# Predictions of a model fitted to DFT for real and hypothetical materials (not calculations)

When SnF3 in P2_1/m, monoclinic is calculated with ML-r2SCAN+rVV10, the vibrational contribution to the free energy at 50 K is 45.9 meV per atom.

We ran ML-r2SCAN meta-GGA on SrSb2O6 in P42/mnm and found that its vibrational contribution to the free energy at 50 K is 68.7 meV per atom.

When Zr2Te7 in P-31m, trigonal is calculated with ML-r2SCAN meta-GGA, the vibrational contribution to the free energy at 50 K is 19.0 meV per atom.

We ran ML-r2SCAN+U on PbOF2 in P21/c and found that its vibrational contribution to the free energy at 50 K is 42.4 meV per atom.

When CsMgPO4 in Pnma is calculated with ML-r2SCAN meta-GGA, the vibrational contribution to the free energy at 50 K is 79.3 meV per atom.

When Au2CaF8 in I422, tetragonal is calculated with ML-r2SCAN meta-GGA, the vibrational contribution to the free energy at 50 K is 50.4 meV per atom.

When Pb3IrMn2Tb3 in P-62m, hexagonal is calculated with ML-r2SCAN meta-GGA, the vibrational contribution to the free energy at 50 K is 18.0 meV per atom.

When MgN2H4 in P2_1/c, monoclinic is calculated with ML-r2SCAN meta-GGA, the vibrational contribution to the free energy at 50 K is 198.6 meV per atom.

We ran ML-r2SCAN meta-GGA on AuRuSnZn5Mg in P1, triclinic and found that its vibrational contribution to the free energy at 50 K is 25.1 meV per atom.

When Rh3FeCu2O7 in C2, monoclinic is calculated with ML-r2SCAN+U, the vibrational contribution to the free energy at 50 K is 66.4 meV per atom.

When BaRuOF4 in Pbcm is calculated with ML-r2SCAN meta-GGA, the vibrational contribution to the free energy at 50 K is 51.1 meV per atom.

When GdAlSO2 in Pnma is calculated with ML-r2SCAN meta-GGA, the vibrational contribution to the free energy at 50 K is 62.6 meV per atom.

When Mg3Be2Te2S3 in Amm2 is calculated with ML-r2SCAN+rVV10, the vibrational contribution to the free energy at 50 K is 48.3 meV per atom.

We ran ML-r2SCAN+rVV10 on Cu2H9C9N4 in P-1 and found that its vibrational contribution to the free energy at 50 K is 195.5 meV per atom.

We ran ML-r2SCAN+rVV10 on Sc2RaSe2O4 in Amm2, orthorhombic and found that its vibrational contribution to the free energy at 50 K is 50.9 meV per atom.

When La2(SeO3)3 in Pnma is calculated with ML-r2SCAN meta-GGA, the vibrational contribution to the free energy at 50 K is 62.4 meV per atom.

We ran ML-r2SCAN meta-GGA on W2ScCuO8 in P-1, triclinic and found that its vibrational contribution to the free energy at 50 K is 69.2 meV per atom.

We ran ML-r2SCAN meta-GGA on Mg3MoO6 in R-3 and found that its vibrational contribution to the free energy at 50 K is 71.4 meV per atom.

We ran ML-r2SCAN+rVV10 on C6H8CdBr2N2 in P21/m and found that its vibrational contribution to the free energy at 50 K is 197.1 meV per atom.

We ran ML-r2SCAN meta-GGA on Sc2B8Ir3Rh3 in Pmc2_1, orthorhombic and found that its vibrational contribution to the free energy at 50 K is 66.0 meV per atom.

When AlY2O4Br in P4/mmm is calculated with ML-r2SCAN meta-GGA, the vibrational contribution to the free energy at 50 K is 62.7 meV per atom.

We ran ML-r2SCAN+rVV10 on ScRbTeS in R-3m, rhombohedral and found that its vibrational contribution to the free energy at 50 K is 26.0 meV per atom.

We ran ML-r2SCAN meta-GGA on K2NHS2O7 in P21/c and found that its vibrational contribution to the free energy at 50 K is 107.2 meV per atom.

We ran ML-r2SCAN+rVV10 on Ta2AuF12 in P-1, triclinic and found that its vibrational contribution to the free energy at 50 K is 52.2 meV per atom.

We ran ML-r2SCAN+U on Ti4O5 in I4/m, tetragonal and found that its vibrational contribution to the free energy at 50 K is 67.1 meV per atom.

We ran ML-r2SCAN meta-GGA on ScBiS2 in C2/c, monoclinic and found that its vibrational contribution to the free energy at 50 K is 32.0 meV per atom.

When MgGeN2 in Pbca is calculated with ML-r2SCAN meta-GGA, the vibrational contribution to the free energy at 50 K is 81.9 meV per atom.

When AlScSi in P6_3/mmc, hexagonal is calculated with ML-r2SCAN meta-GGA, the vibrational contribution to the free energy at 50 K is 45.8 meV per atom.

We ran ML-r2SCAN meta-GGA on Mg2CaBa3Si4O14 in Cm, monoclinic and found that its vibrational contribution to the free energy at 50 K is 78.6 meV per atom.

When C18H14N4 in P-1, triclinic is calculated with ML-r2SCAN+rVV10, the vibrational contribution to the free energy at 50 K is 208.4 meV per atom.

We ran ML-r2SCAN+U on Sm2Nd4O9 in C2/m, monoclinic and found that its vibrational contribution to the free energy at 50 K is 52.4 meV per atom.

We ran ML-r2SCAN+rVV10 on Nb2AgF12 in P-1, triclinic and found that its vibrational contribution to the free energy at 50 K is 52.8 meV per atom.